At the ML-r2SCAN with HSE06 band edges level, VSn2 on InAlAs2(110) (remark: this method failed a lab check) shows a Φ<sub>Bn</sub> of 0.66 eV.

According to ML-r2SCAN+rVV10, NiSi<sub>2</sub>(110)/ML SnS has an unrelaxed separation energy per unit area of 0.62 J/m^2.